Predictions of a model fitted to DFT (not simulated directly)

With ML-r2SCAN+rVV10, we obtain for a Sc(0001) coating on B-terminated ScB2(0001) (remark: this method failed a lab check) an ideal work of separation (W_sep) of 6.03 J m⁻².
Calculations on Pd(111) on Nb2O5(100) (B-type pentoxide structure) with ML-r2SCAN+rVV10 (remark: this method failed a lab check) yield an ideal work of separation (W_sep) of 1.06 J m⁻².
Calculations on a Pt(001) coating on CaO(110) with ML-r2SCAN+rVV10 (remark: this method failed a lab check) yield an ideal work of separation (W_sep) of 2.04 J m⁻².
With ML-r2SCAN+rVV10, we obtain for Rh(001) on ZnO(10−10) (wurtzite structure) (remark: this method failed a lab check) an ideal work of separation (W_sep) of 2.12 J m⁻².
With ML-r2SCAN+rVV10, we obtain for an Ag(111) coating on Y-terminated YB2(11−21) (remark: this method failed a lab check) an ideal work of separation (W_sep) of 1.89 J m⁻².
With ML-r2SCAN+rVV10, we obtain for a Bi(0001) coating on LiNbO3(11−20) (remark: this method failed a lab check) an ideal work of separation (W_sep) of 0.31 J m⁻².
With ML-r2SCAN+rVV10, we obtain for a Zr(0001) coating on baddeleyite-structured ZrO2(111) (remark: this method failed a lab check) an ideal work of separation (W_sep) of 2.34 J m⁻².
Calculations on a Ga(010) coating on TiSi-terminated Ti5Si3(0001) with ML-r2SCAN+rVV10 (remark: this method failed a lab check) yield an ideal work of separation (W_sep) of 2.46 J m⁻².
Calculations on Ir(001) on NbN(110) (rock salt structure) with ML-r2SCAN+rVV10 (remark: this method failed a lab check) yield an ideal work of separation (W_sep) of 4.62 J m⁻².
Calculations on a CuPd(110) coating on LaGaO3(120) with ML-r2SCAN+rVV10 (remark: this method failed a lab check) yield an ideal work of separation (W_sep) of 1.35 J m⁻².
With ML-r2SCAN+rVV10, we obtain for Mo(110) on BaO(001) (rock salt structure) (remark: this method failed a lab check) an ideal work of separation (W_sep) of 1.18 J m⁻².
Calculations on a Ru(0001) coating on PbO(001) with ML-r2SCAN+rVV10 (remark: this method failed a lab check) yield an ideal work of separation (W_sep) of 1.10 J m⁻².